These calculated values have been blurred a little, so none is exact.

The table lists the approximate HSE binding energy of the complex for P_Si^{•} + Vac_Hf′′′′ → (P_Si–Vac_Hf)′′′ (positive if bound) for a P_Si-Vac_Hf pair in hafnon (hafnium silicate) (remark: P_Si–v_Hf can rearrange into a lower defect; v_Hf(-4) may not be converged) as about 1.83 eV.
The binding energy of the complex for Al_Si^{×} + Mg_Si^{×} → (Al_Si–Mg_Si)^{×} (positive if bound) obtained with approximate HSE for an Al_Si-Mg_Si pair in β-silicon nitride is about 0.6 eV.
For a B_C-F_i pair in 4H-silicon carbide, approximate HSE gives the binding energy of the complex for B_C′ + F_i′ → (B_C–F_i)′′ (positive if bound) as -0.57 eV.
What does approximate HSE give for the binding energy of the complex for Fermi energy at mid-gap (positive if bound) of a Hf_Ga-In_Ga pair in beta-gallium oxide (C2/m, monoclinic)? about -0.26 eV.
The approximate PBE0 value of the binding energy of the complex for S_O^{×} + Vac_O^{×} → (S_O–Vac_O)^{×} (positive if bound) for a S_O-Vac_O pair in wurtzite zinc oxide (P63mc, hexagonal) is -0.2 eV.
[approximate HSE] The binding energy of the complex for Fermi energy at mid-gap (positive if bound) for an Al_Zn-Cl_S pair in zinc-blende ZnS (F-43m, cubic) (remark: Al_Zn–Cl_S(+2) is lower with its parts further apart) is about -0.95 eV.
For a Lu_Hf-Ta_Hf pair in baddeleyite-type hafnium oxide, the binding energy of the complex for Lu_Hf^{×} + Ta_Hf^{•} → (Lu_Hf–Ta_Hf)^{•} (positive if bound) at the approximate PBE0 level of theory is about 0.1 eV.
Note on a P_Si-Sc_Si pair in 4H-silicon carbide: binding energy of the complex for Fermi energy at the valence band edge (positive if bound) with approximate HSE is 0.42 eV.
Approximate r²SCAN | a C_O-Mg_Hf pair in monoclinic ordered Hf0.5Zr0.5O2 (Pc, monoclinic, ordered alloy phase) | binding energy of the complex for C_O′′ + Mg_Hf′′ → (C_O–Mg_Hf)′′′′ (positive if bound) | about -1.3 eV
The entry for a H_i-N_i pair in wurtzite aluminum nitride (P63mc, hexagonal) (remark: H_i–N_i(-4) may not be converged) records the approximate PBE0 binding energy of the complex for H_i′ + N_i′′′ → (H_i–N_i)′′′′ (positive if bound) as -1.0 eV.
Entry for Be on Ga's site next to Sn on In's site in CuAu-I ordered InGaAs2 (P-4m2, an ordered alloy) (remark: Be_Ga–Sn_In(0) can rearrange into a lower defect): approximate HSE binding energy of the complex for Fermi energy at the conduction band edge (positive if bound) = about 0.2 eV.
With exchange and correlation described by approximate HSE, the binding energy of the complex for F_O^{•} + Nb_Zr^{•} → (F_O–Nb_Zr)^{••} (positive if bound) for a F_O-Nb_Zr pair in baddeleyite (zirconia) is about -0.24 eV.
At the approximate r²SCAN level, the binding energy of the complex for Hf_Si^{×} + Hf_Si^{×} → (Hf_Si–Hf_Si)^{×} (positive if bound) for a Hf_Si-Hf_Si pair in α-quartz silica (P3221, trigonal) is about -0.27 eV.
If you need the binding energy of the complex for B_Si′ + Mg_Si′′ → (B_Si–Mg_Si)′′′ (positive if bound) for a B_Si-Mg_Si pair in low quartz (silica) (remark: B_Si–Mg_Si(-3) may not be converged), approximate PBE0 gives -2.33 eV.
At the approximate HSE level, the binding energy of the complex for Fermi energy at the valence band edge (positive if bound) for a N_C-P_C pair in 4H-silicon carbide is about -0.64 eV.
The approximate HSE functional places the binding energy of the complex for Si_Ga^{•} + Sn_In^{•} → (Si_Ga–Sn_In)^{••} (positive if bound) for a Si_Ga-Sn_In pair in CuAu-type In0.5Ga0.5As (ordered alloy phase) at about -0.31 eV.
